Estimated by a model fitted to DFT

Si2N2O [Cmc21], F on O's site next to interstitial Be; ML-estimated HSE06 hybrid DFT; association energy for (F_O–Be_i)^{3+} formed from F_O^{+} + Be_i^{2+} (positive if bound) -1.43 eV
gallium nitride, F–Li defect pair (F_N–Li_i); ML-predicted HSE06 hybrid DFT (remark: shallow levels aren't counted); (3+/+) CTL above the VBM 1.96 eV
zircon-type hafnium silicate, Al–Zn defect pair (Al_Hf–Zn_Hf); surrogate HSE06 hybrid DFT (remark: shallow levels aren't counted); (2−/3−) CTL above the VBM 1.85 eV
aluminum nitride, Mg–Li defect pair (Mg_Al–Li_i); ML-predicted HSE06 hybrid DFT (remark: shallow levels aren't counted); (+/0) CTL above the VBM 0.17 eV
zinc telluride, Sn–vacancy pair moving on the Zn sublattice, q = -2; ML-r2SCAN meta-GGA; migration barrier 1.46 eV
monoclinic zirconium dioxide, Se–Si defect pair (Se_O–Si_Zr); surrogate HSE06 hybrid DFT; association energy for (Se_O–Si_Zr)^{2+} formed from Se_O^{2+} + Si_Zr^{0} (positive if bound) 1.72 eV
beta-silicon carbide, O–Cu defect pair (O_C–Cu_i); ML-estimated HSE06 hybrid DFT; association energy for (O_C–Cu_i)^{3+} formed from O_C^{2+} + Cu_i^{+} (positive if bound) -0.91 eV
rhombohedral LAO, diffusion of interstitial Ta, q = +5; surrogate r2SCAN meta-GGA; migration barrier 3.28 eV
zinc selenide, diffusion of interstitial Re, q = +3; estimated r2SCAN meta-GGA; migration barrier 1.31 eV
cubic scandia [Ia-3], Be–Mg defect pair (Be_Sc–Mg_Sc); surrogate HSE06 hybrid DFT (remark: shallow levels aren't counted); (+/0) CTL above the VBM 0.84 eV
anatase (titanium dioxide), Mn–Cu defect pair (Mn_Ti–Cu_i); ML-estimated HSE06 hybrid DFT; association energy for Fermi level in the middle of the gap (positive if bound) 0.25 eV
wurtzite beryllium oxide, Be–Na defect pair (Be_O–Na_i); estimated HSE06 hybrid DFT; association energy for (Be_O–Na_i)^{3-} formed from Be_O^{4-} + Na_i^{+} (positive if bound) 3.97 eV
carbon [Fd-3m], H–C defect pair (H_C–C_i); ML-predicted HSE06 hybrid DFT; association energy for neutral pair from neutral constituents (positive if bound) 7.45 eV
monoclinic gallium(III) oxide, Be–Mo defect pair (Be_Ga–Mo_Ga); ML-predicted HSE06 hybrid DFT; association energy for (Be_Ga–Mo_Ga)^{-} formed from Be_Ga^{-} + Mo_Ga^{0} (positive if bound) 0.09 eV
HZO [Pc], Ti–Li defect pair (Ti_Hf–Li_i), atomically ordered alloy; surrogate HSE06 hybrid DFT; association energy for (Ti_Hf–Li_i)^{2+} formed from Ti_Hf^{+} + Li_i^{+} (positive if bound) 0.28 eV
bixbyite indium(III) oxide [Ia-3], P–Mn defect pair (P_O–Mn_i); surrogate HSE06 hybrid DFT; association energy for (P_O–Mn_i)^{0} formed from P_O^{-} + Mn_i^{+} (positive if bound) 1.1 eV